# Values estimated by a neural network (not simulated directly)

Q: What does ML-r2SCAN+rVV10 with HSE06 band edges give for I4/mcm Ir3Si (001) on Fm-3m SrSe (100), coincidence cell 2 (remark: this method failed a lab check)?
A: The Ec − EF at the interface is 0.9 eV.

Task: estimate the ML-r2SCAN with HSE06 band edges result for Li_Sr in Ge1 O6 Sr1 Te1 [P312, #149] (remark: further charges may be stable).
Answer: (0/−) acceptor level above the valence band 1.5 eV

Q: What does ML-HSE06 give for the (11-20) face of ZnSiO3 (zinc metasilicate) [R3c, #161] (from the bulk band edges)?
A: The ionization energy is 8.8 eV.

Task: estimate the ML-r2SCAN+rVV10 result for Au2 Hg1 S3 Si1 Te1 [Cm, #8].
Answer: estimated electronic band gap 0.2 eV

Task: estimate the ML-HSE06 result for Ge8 Te3 [R-3m, #166].
Answer: estimated electronic band gap 0.0 eV

Task: estimate the ML-r2SCAN+rVV10 result for CoSi2 (111) (fluorite structure) covered by Nb (110) (remark: this method failed a lab check).
Answer: work of separation 4.4 J/m²

Q: What does ML-r2SCAN+rVV10 give for a-ITZO (In:Zn:Sn = 52:25:23) (remark: a learned potential made the glass)?
A: The Young's modulus E is 110 GPa.

Task: estimate the ML-r2SCAN+rVV10 with HSE06 band edges result for P4_2/mnm MgSb2O6 (001)/Fm-3m Cs2PtCl6 (110), coincidence cell 2.
Answer: valence band lineup (MgSb2O6 measured from Cs2PtCl6) 0.4 eV

Task: estimate the ML-r2SCAN+rVV10 result for Gd8Y7PoIBr42 [P-1].
Answer: formation enthalpy -2.0 eV per atom

Task: estimate the ML-r2SCAN with HSE06's shift result for a-Si10.4Nb10.1Zr6Ti5.1O68.4 (remark: a learned potential made the glass; this method failed a lab check).
Answer: estimated Tauc gap 4.4 eV

Task: estimate the ML-r2SCAN with hybrid band edges result for InSb with an a-Sc0.6Al0.4O0.91N0.39 overlayer (remark: a learned potential made the glass; this method failed a lab check).
Answer: conduction-edge offset (Sc0.6Al0.4O0.91N0.39 minus InSb) 2.9 eV

Task: estimate the ML-r2SCAN+rVV10 result for Br1 Cr2 I1 Te2 [P3m1, #156].
Answer: bulk modulus K 27 GPa

Q: What does ML-PBEsol give for B8 C4 Mo5 Sc2 Ti2 Zr3 [Amm2, #38]?
A: The estimated electronic band gap is 0.0 eV.

Q: What does ML-r2SCAN give for BaY intermetallic [P-3m1, #164]?
A: The formation enthalpy is 0.1 eV per atom.

Task: estimate the ML-r2SCAN result for Li2MgZnN2 (lithium magnesium zinc nitride) [Pnma, #62].
Answer: bulk modulus K 112 GPa

Task: estimate the ML model of a learned potential result for amorphous As73Y20Ti7 oxynitride with 14% N.
Answer: dens. 4.2 g cm⁻³

Q: What does ML-r2SCAN give for the (100) surface of Sb16O16(CO3)(SO3)7 [P1]?
A: The surface formation energy is 0.2 J/m².

Q: What does ML-r2SCAN+rVV10 with HSE06 band edges give for Al_i in ScAlAs2 (scandium aluminum arsenide) [I-42d, #122] (remark: further charges may be stable)?
A: The (+/0) donor level above the valence band is 1.9 eV.

Task: estimate the ML-r2SCAN result for a-SiO2/(Yb,Be)Ox/a-HfO2 (Yb:Be = 75:25 in the interlayer) (remark: a learned potential made the glass; this method failed a lab check; the HfO2 is largely crystalline).
Answer: threshold voltage shift -0.23 V

Q: What does ML-r2SCAN with HSE06 band edges give for Ti2Pd on top of O-terminated diamond (110) (remark: this method failed a lab check)?
A: The Ec − EF at the interface is 2.8 eV.

Task: estimate the ML-r2SCAN result for Ra6Ca9Tl10O30 (radium calcium thallium oxide) [P2_1, #4].
Answer: bulk modulus K 92 GPa

Q: What does an ML model of a dielectric-dependent hybrid + spin-orbit coupling give for La0.5Y0.5ScO3/Ba0.5Sr0.5Zr0.25Ti0.75O3 on BaZr0.75Hf0.25O3(001) (remark: this method failed a lab check)?
A: The valence band lineup (La0.5Y0.5ScO3 measured from Ba0.5Sr0.5Zr0.25Ti0.75O3) is -0.3 eV.

Task: estimate the ML-r2SCAN+rVV10 with HSE06 band edges result for Cmcm NbB (010) on P4mm PbTiO3 (100) (remark: this method failed a lab check).
Answer: Ec − EF at the interface 0.3 eV

Q: What does ML-r2SCAN+rVV10 give for the (0001) Mo1 S4 Si2 surface [P-3m1, #164]?
A: The ionization energy is 5.3 eV.